Machine-learning estimates, not calculations

Task: estimate the surrogate HSE06 result for one S atom in place of a host Se atom next to one Ti atom in place of a host W atom in bulk 2H-WSe2 (remark: shallow levels aren't counted).
Answer: transition level above valence band (0/-1) 0.19 eV

Task: estimate the ML-HSE06 result for interstitial Al diffusion in Si (space group Fd-3m) (diamond-cubic, charge +3).
Answer: migration barrier 1.02 eV

Q: What does ML-predicted HSE06 give for the F_O-In_Al pair in α-Al2O3 (space group R-3c) (remark: shallow levels aren't counted)?
A: The -1/-3 level relative to the VBM is 7.68 eV.

Task: estimate the ML-predicted HSE06 result for the +1 state of N_Te bound to a nearest-neighbour Te vacancy in zinc-blende CdTe.
Answer: hopping barrier for long-range diffusion 1.55 eV

Task: estimate the ML-estimated HSE06 result for the Mg_Zn-C_i complex in zinc-blende ZnSe (remark: shallow levels aren't counted).
Answer: +2/+1 level below the conduction band minimum 1.91 eV

Q: What does estimated HSE06 give for a complex of one F atom in an interstitial position and a single O interstitial at nearest-neighbour separation in monoclinic ZrO2 (space group P21/c) (remark: shallow levels aren't counted)?
A: The E(-1/-3) − E_VBM is 2.6 eV.

Q: What does ML-predicted HSE06 give for the Y_Ga substitutional defect immediately neighbouring a single Ca atom replacing Ga in β-Ga2O3 (space group C2/m) (remark: shallow levels aren't counted)?
A: The ε(0/-1) above the valence band maximum is 0.85 eV.

Q: What does estimated HSE06 give for a nearest-neighbor pair of a Li atom at an interstitial site and Ta on the Sn site in rutile SnO2?
A: The energy lowering upon pairing, Ta_Sn(+1) + Li_i(+1) → Ta_Sn–Li_i(+2) is -0.31 eV.

Q: What does estimated HSE06 give for Na on Mg's site next to interstitial F in rock-salt MgO?
A: The fixed-charge binding energy (q = -1) is 0.54 eV.

Task: estimate the ML-estimated HSE06 result for a complex of substitutional In on the Mo sublattice and Se on the S site in bulk 2H-MoS2.
Answer: binding energy associated with In_Mo(-2) + Se_S(0) → In_Mo–Se_S(-2) -0.04 eV

Q: What does surrogate HSE06 give for Ru on interstitial sites carrying total charge +4 in GaN (wurtzite)?
A: The long-range migration barrier is 2.27 eV.

Q: What does estimated HSE06 give for the nearest-neighbour configuration of a single Sr atom replacing Hf and one O atom in an interstitial position in Hf0.5Zr0.5O2 in hafnia's polar orthorhombic form, with Hf and Zr in alternate (001) planes?
A: The binding energy (positive if they attract) (Sr_Hf(-2) + O_i(-2) → Sr_Hf–O_i(-4)) is 0.18 eV.

Task: estimate the ML-estimated HSE06 result for the nearest-neighbour configuration of Sn substituting for Si and Be at an interstitial site in zinc-blende SiGe (space group F-43m) (an ordered alloy).
Answer: fixed-charge binding energy for Sn_Si(0) + Be_i(0) → Sn_Si–Be_i(0) 0.19 eV

Q: What does ML-estimated HSE06 give for a single Cl atom replacing O and N substituting for O on neighbouring sites in zircon (ZrSiO4)?
A: The binding energy of the neutral pair is 3.98 eV.

Task: estimate the ML-predicted r2SCAN result for Ti atom at an interstitial site in charge state +3 in ZnTe (space group F-43m) (zinc-blende).
Answer: migration barrier 1.38 eV

Task: estimate the ML-HSE06 result for a complex of substitutional C on the La site and one Cl atom in an interstitial position at nearest-neighbour separation in hexagonal La2O3.
Answer: binding energy in the neutral charge state 3.77 eV

Q: What does estimated HSE06 give for In on Ga's site next to Zn on Ga's site in InGaZnO4 (space group P2/m) (an ordered alloy)?
A: The energy gain upon In_Ga(+1) + Zn_Ga(0) → In_Ga–Zn_Ga(+1) is 0.18 eV.

Task: estimate the estimated HSE06 result for the 1NN complex of an extra Co atom between lattice sites with the Ni interstitial in beta-SiC (remark: shallow levels aren't counted).
Answer: transition level above valence band (+2/+1) 0.61 eV

Task: estimate the estimated HSE06 result for interstitial H next to interstitial Li in tungstenite (WS2) (space group P63/mmc).
Answer: binding energy (positive if they attract) (H_i(-1) + Li_i(+1) → H_i–Li_i(0)) 1.11 eV

Q: What does ML-predicted HSE06 give for a complex of a V_Hf vacancy and a V_Hf vacancy in polar orthorhombic HfO2?
A: The binding energy (positive if they attract) (between neutral defects) is 1.51 eV.

Task: estimate the estimated HSE06 result for C on N's site next to interstitial Li in β-Si3N4 (remark: shallow levels aren't counted).
Answer: location of ε(0/-2) above the valence band edge 5.36 eV

Q: What does ML-HSE06 give for a nearest-neighbor pair of interstitial Co and interstitial As in cubic GaAs (remark: shallow levels aren't counted)?
A: The (+2/+1) level measured from the valence band maximum is 0.32 eV.

Q: What does ML-predicted HSE06 give for the Ca_In-N_O pair in cubic In2O3?
A: The binding energy (positive if they attract) (between neutral defects) is 1.44 eV.

Task: estimate the estimated HSE06 result for the first-neighbour pair formed by substitutional Mg on the Zn site and substitutional Mg on the Zn site in B4 ZnO.
Answer: binding energy in the neutral charge state -0.01 eV

Task: estimate the ML-r2SCAN result for diffusing Ge interstitials in the 0 charge state in zinc-blende AlAs.
Answer: kinetic barrier to long-range diffusion 0.87 eV

Task: estimate the ML-r2SCAN result for Re substituting Sc and migrating via a Sc vacancy in charge state -2 in bixbyite Sc2O3.
Answer: migration barrier 3.17 eV

Q: What does ML-estimated HSE06 give for a complex of an interstitial Co atom and the Mo-on-Zn substitution at nearest-neighbour separation in zinc-blende ZnS?
A: The energy gain upon Mo_Zn(+1) + Co_i(+1) → Mo_Zn–Co_i(+2) is -0.23 eV.

Task: estimate the ML-predicted HSE06 result for tellurium in place of one germanium atom next to an extra, interstitial lithium atom in alpha-Ge.
Answer: binding energy with the Fermi level at the conduction band's bottom 0.06 eV

Q: What does estimated HSE06 give for the Ta_Ga substitutional defect directly beside a single Be interstitial in zinc-blende GaSb?
A: The binding energy (positive if they attract) (Ta_Ga(0) + Be_i(+2) → Ta_Ga–Be_i(+2)) is 0.22 eV.

Q: What does ML-estimated HSE06 give for the Cd_Y-V_Y pair in the -4 charge state in Y2O3 (space group Ia-3) (bixbyite)?
A: The rate-limiting migration barrier is 2.38 eV.

Q: What does surrogate HSE06 give for As on N's site next to Mn on Al's site in wurtzite AlN (space group P63mc)?
A: The energy released by the reaction As_N(0) + Mn_Al(-1) → As_N–Mn_Al(-1) is 0.32 eV.

Q: What does surrogate HSE06 give for the W_Ga substitutional defect with an extra Mn atom between lattice sites as its nearest neighbour in zinc-blende GaP?
A: The binding energy with the Fermi level at the valence band's top is -1 eV.